1. amorphous Al–Ge–La–O (16.9 at.% Al, 12.7 at.% Ge, 7.9 at.% La and 62.5 at.% O): ML-r²SCAN (remark: a learned potential made the glass) formation energy -2.91 eV/atom